* orthorhombic AlGa₃Sr₂ [Fmmm]: ML-r2SCAN meta-GGA plasma frequency ω_p 3.39 eV